Properties predicted by machine learning for possibly hypothetical materials:

## Li3ReBr8 (C222)
ML-r2SCAN+rVV10 results
DOS at EF: 0.328 per eV per atom

## Mn4Ir (Cmce)
ML-r2SCAN+rVV10 results
DOS at EF: 0.509 per eV per atom

## Ba2RuGa7 (P-4m2)
ML-DFT (r2SCAN) results
DOS at EF: 0.459 per eV per atom

## NaFe12B6 (R-3m)
ML-DFT (r2SCAN) results
DOS at EF: 0.530 per eV per atom

## LuPdGa2 (Cmcm)
ML-DFT (r2SCAN) results
DOS at EF: 0.338 per eV per atom

## Ni2Sn (Pnma)
ML-DFT (r2SCAN) results
DOS at EF: 0.573 per eV per atom

## Hf3Ru2Pd (P4/mmm)
ML-DFT (r2SCAN) results
DOS at EF: 0.560 per eV per atom

## La6P2SeS3 (C2/m)
ML-DFT (r2SCAN) results
DOS at EF: 0.404 per eV per atom

## Ca4Au3As2 (P-3m1)
ML-DFT (r2SCAN) results
DOS at EF: 0.220 per eV per atom

## NbTi2B6 (P6/mmm)
ML-DFT (r2SCAN) results
DOS at EF: 0.233 per eV per atom

## Cr2Nb5Al6 (R-3m)
ML-DFT (r2SCAN) results
DOS at EF: 0.496 per eV per atom

## LaScAl (P4/nmm)
ML-DFT (r2SCAN) results
DOS at EF: 0.72 per eV per atom

## ZrScAlZnGa (I4/mmm)
ML-DFT (r2SCAN) results
DOS at EF: 0.425 per eV per atom

## MgNiRuAg (Pmmm)
ML-DFT (r2SCAN) results
DOS at EF: 0.647 per eV per atom

## CrRhPt4 (Cmc2_1)
ML-DFT (r2SCAN) results
DOS at EF: 1.15 per eV per atom

## Cu8Pt (I4/mmm)
ML-DFT (r2SCAN) results
DOS at EF: 0.269 per eV per atom

## HfZr2Sc5Ga5Fe (P1)
ML-DFT (r2SCAN) results
DOS at EF: 0.554 per eV per atom

## Y3MgAu4 (P3m1)
ML-DFT (r2SCAN) results
DOS at EF: 0.612 per eV per atom

## HfZr3Co8 (R3m)
ML-DFT (r2SCAN) results
DOS at EF: 0.575 per eV per atom

## Fe6GaMg (Cmmm)
ML-DFT (r2SCAN) results
DOS at EF: 0.467 per eV per atom

## LaB2Al9 (I41/amd)
ML-DFT (r2SCAN) results
DOS at EF: 0.423 per eV per atom

## Ca3Rh2Zn7 (Cmmm)
ML-DFT (r2SCAN) results
DOS at EF: 0.418 per eV per atom

## Cr2Cd9Cu4Pd9 (P2)
ML-DFT (r2SCAN) results
DOS at EF: 0.291 per eV per atom

## V3Bi4Sb3O9 (Fm-3m)
ML-DFT (r2SCAN) results
DOS at EF: 0.286 per eV per atom